formula	symmetry	method	isotropic surface stress f (tensile positive) [N/m]
HgZnS2(100) surface	Pna21	ML-r2SCAN+rVV10	0.11